glassy germanium titanium aluminum oxide (Ge0.52Ti0.4Al0.08O1.96) by ML-r2SCAN (remark: a learned potential made the glass) → static dielectric constant 11.0
glassy hafnium titanium yttrium silicon oxide (Hf0.48Ti0.26Y0.14Si0.12O1.93) by ML-r2SCAN (remark: a learned potential made the glass) → static dielectric constant 18.5
BaYSiGeO4 in P21/c, no. 14 by ML-r2SCAN → electronic permittivity by r2SCAN 4.91
Al0.4375Ga0.5625As0.4375P0.5625–AlSb0.375As0.625 heterointerface, pseudomorphic on GaAs(110) by ML-HSE06+SOC (remark: this method failed a lab check) → hole barrier from the first layer into the second -0.61 eV
Ga2GeO5(01-12) surface in R-3m, no. 166 by ML-r2SCAN → ionization potential 7.56 eV
ReB2 on SiGe(001) by ML-r2SCAN → interface energy 2.59 J/m²
B2 PrHg (110)/cubic HfN (100) stack by ML-r2SCAN+rVV10 (remark: this method failed a lab check) → work of separation 1.79 J/m²
Cd (0001)–ML MoSe2 interface by ML-r2SCAN+rVV10 → unrelaxed work of separation 0.47 J/m²